Neither calculated nor measured, every value below is a machine-learned model's estimate of what the named method would find. Some random noise has been added.

Here the complex binding energy for neutral pair from neutral constituents (positive if bound) for the molybdenum interstitial paired with the cobalt interstitial in θ-Al2O3 (C2/m, No. 12) is given by ML-hybrid DFT (HSE06) as about 2.31 eV.
The ML-hybrid DFT (HSE06) binding energy of the complex for neutral pair from neutral constituents (energy cost of separating the pair) for interstitial copper neighboring a carbon-on-oxygen substitution in cuprite (Cu2O) is 1.9 eV.
Question: For one tantalum atom adsorbed on the sheet immediately neighbouring phosphorus occupying one Te site in single-layer molybdenum ditelluride (remark: all defects neutral), what is the defect-defect binding energy in ML-hybrid DFT (HSE06)? Answer: 0.71 eV.
The entry for an interstitial Nb atom paired with N replacing O in α-quartz germanium oxide records the ML-hybrid DFT (HSE06) binding energy for neutral pair from neutral constituents (positive means attraction) as 4.0 eV.
Going by ML-hybrid DFT (HSE06), the complex binding energy (neutral defects, positive if bound) for the Ru–Na complex (Ru_{Mo}–Na_{Mo}) in 2H-moly disulfide (P6₃/mmc, #194) should be 1.02 eV.
In the ML-hybrid DFT (HSE06) description of Ni$_{\mathrm{i}}$–Mn$_{\mathrm{i}}$ in beta-gallium oxide (C2/m, No. 12), the complex binding energy (neutral pair from neutral constituents, positive means attraction) is 1.2 eV.
If you need the complex binding energy (energy released on pairing) for neutral pair from neutral constituents for Hf on Al's site next to La on Al's site in zinc-blende AlAs (F-43m), ML-hybrid DFT (HSE06) gives 0.6 eV.
We consider B_i–B_i in zinc-blende GaAs (F-43m, cubic), for which the ML-hybrid DFT (HSE06) binding energy of the complex (neutral pair from neutral constituents, energy cost of separating the pair) is 2.59 eV.
Next is the vacancy-selenium pair (VTe–SeTe) in cadmium telluride (CdTe), where ML-hybrid DFT (HSE06) puts the binding energy (positive if they attract) (between neutral defects) at -0.16 eV.
We report the ML-hybrid DFT (HSE06) association energy (neutral pair from neutral constituents, energy cost of separating the pair) for the complex formed by Zn on the Ge site and Se on the O site (ZnGe–SeO) in α-quartz GeO2 (P3121, #152) as 3.0 eV.
Note that the ML-hybrid DFT (HSE06) binding energy for neutral pair from neutral constituents (isolated defects minus complex) for N on O's site next to vanadium on Al's site in rhombohedral LaAlO3 (R-3c) is 4.2 eV.
When substitutional bismuth on the Mo site next to calcium substituting for Mo in single-layer molybdenum diselenide is treated with ML-hybrid DFT (HSE06), the pair stabilization energy (energy saved by combining two neutral defects into a neutral complex) is 0.8 eV.
Modelling the cobalt–silver complex (Co(i)–Ag(Sn)) in α-SnO with ML-hybrid DFT (HSE06), one finds that the binding energy (positive if they attract) (between neutral defects) is about 1.8 eV.
According to ML-hybrid DFT (HSE06), the neutral-pair binding energy for the first-neighbour pair formed by a single scandium adatom and silicon on the Mo sublattice in single-layer molybdenum diselenide equals 3.0 eV.
